Estimated by a model fitted to DFT

Q: What does surrogate r2SCAN+rVV10 give for the cubic FeCo(110)/hexagonal MoS2(0001) interface (remark: this method failed a lab check: work of separation)?
A: The work of separation (WoS) is 1.38 J/m2.

Q: What does surrogate r2SCAN+rVV10 give for the cubic YSe(100)/wurtzite CuI(10-10) interface (remark: this method failed a lab check: work of separation)?
A: The work of separation (WoS) is 0.54 J/m2.